compound  space group  case  functional  remark  result
F<sub>58</sub>P<sub>6</sub>Pb<sub>3</sub>Xe<sub>11</sub>  C2/m  -  ML-hybrid DFT (HSE06)  -  predicted E<sub>g</sub> 4.30 eV
CsCrPuO6  Imma  -  ML-DFT (r2SCAN)  -  formation energy per atom -2.32 eV per atom
Al<sub>3</sub>Zr on an amorphous ZrO<sub>2</sub> substrate, with 2 interfacial O atoms per nm²  -  -  ML-DFT (r2SCAN)  a learned potential made the glass; this method failed a lab check  effective metal work function 3.68 eV
GeO<sub>16</sub>Pt<sub>7</sub>  I-4m2  (100) surface  ML-r²SCAN+rVV10  -  specific surface energy 1.75 J/m²
junction between CaSnO<sub>3</sub> and La<sub>0.5</sub>Y<sub>0.5</sub>Al<sub>0.25</sub>Sc<sub>0.75</sub>O<sub>3</sub> grown on Ba<sub>0.5</sub>Sr<sub>0.5</sub>TiO<sub>3</sub>(001)  -  -  an ML model of a dielectric-dependent hybrid + spin-orbit coupling  this method failed a lab check  conduction band offset of La<sub>0.5</sub>Y<sub>0.5</sub>Al<sub>0.25</sub>Sc<sub>0.75</sub>O<sub>3</sub> with respect to CaSnO<sub>3</sub> 2.28 eV
IrS4  P21/c  (110) surface  ML-BEEF-vdW, on RPBE's structures  -  H adsorption energy (BEEF-vdW) -0.22 eV
Sn(100) on Zr-ended SrZrO3(010) (orthorhombic perovskite structure)  -  -  ML-r²SCAN+rVV10 with HSE06 band edges  -  electron injection barrier 1.74 eV
junction between AlAsP (62.5% P) and InP grown on In<sub>0.125</sub>Al<sub>0.875</sub>As(001)  -  -  ML-HSE06 + spin-orbit coupling  this method failed a lab check  conduction band offset of InP with respect to AlAs<sub>0.375</sub>P<sub>0.625</sub> -0.02 eV
Ag<sub>2</sub>InMg<sub>6</sub>  Immm  -  ML-DFT (r2SCAN)  -  Drude plasma energy ħΩ_p 4.96 eV
La<sub>3</sub>Pd<sub>4</sub>Te<sub>4</sub>  Immm  -  ML-DFT (r2SCAN)  -  G 23.0 GPa
MgHg2SrTe4  I-42m  Hg and Mg on each other's sites, charge: 0  ML-r²SCAN+rVV10  -  close anti-site pair energy -0.07 eV
LiPSe4  C2/c  -  ML-hybrid DFT (HSE06)  -  ion-clamped dielectric constant 5.67
Fe<sub>3</sub>Te<sub>4</sub>Zn  Cm  -  ML-r²SCAN+U and HSE06  -  static dielectric constant 9.8
BiGeSc  P6<sub>3</sub>mc  -  ML-r²SCAN, quasi-harmonic to first order  -  r2SCAN-calculated average linear thermal expansivity at T = 300 K 13.7 ppm/K
amorphous Zn<sub>0.9</sub>Dy<sub>0.1</sub>O<sub>1.05</sub>/GaN  -  -  ML-r²SCAN with hybrid band edges  a learned potential made the glass; this method failed a lab check; 4f levels left out  conduction band discontinuity (Zn<sub>0.9</sub>Dy<sub>0.1</sub>O<sub>1.05</sub> minus GaN) -0.57 eV
RbS<sub>2</sub>Sc  P6<sub>3</sub>/mmc  (0001) surface  ML-DFT (r2SCAN)  -  ionisation energy 1.49 eV